# Surrogate-model predictions (not simulated directly)

Ba₅In₂Al₃Sn(0001) slab [#187]; an ML model of the study of adsorption in HSE06 (starting from r²SCAN's structures); HSE06 ΔE_ads(O): -1.21 eV